(112)-oriented Zr32BC24N7 surface (P4/mmm) by ML-RPBE -> E_ads(N) from RPBE -1.00 eV
Ta2AgAl3 (P63/mmc) by ML-DFT (r2SCAN) -> shear modulus of elasticity 112 GPa